Machine-learning estimates, not calculations

ML-estimated hybrid DFT (HSE06) gives a substitutional Si impurity at the La site next to an interstitial H atom in hexagonal La2O3 (P-3m1, No. 164) (remark: shallow levels aren't counted) a charge-state transition level (0/2−) referenced to the VBM of 4.91 eV.
estimated hybrid DFT (HSE06) gives Ca on Ti's site next to Na on Ti's site in tetragonal SrTiO3 (I4/mcm) (remark: shallow levels aren't counted) a charge-state transition level (3−/5−) referenced to the VBM of 1.31 eV.
ML-estimated hybrid DFT (HSE06) gives a substitutional S impurity at the N site next to a substitutional Ti impurity at the B site in c-BN (remark: shallow levels aren't counted) a charge-state transition level (1+/0) referenced to the VBM of 3.91 eV.
surrogate hybrid DFT (HSE06) predicts that a substitutional Cd impurity at the Hf site next to a substitutional Ta impurity at the Hf site in ferroelectric orthorhombic HfO2 (remark: shallow levels aren't counted) has a charge-state transition level (5−/6−) referenced to the VBM of 5.85 eV.